The room-temperature ML-estimated elastic constant C44 of V0.93Cr0.07 is 29 GPa.